{"formula": "Ca₄PAsSe(010) surface", "sg": "Cmcm", "case": "from the bulk band edges", "xc": "ML-hybrid DFT (HSE06)", "E_vac − E_VBM [eV]": 3.66}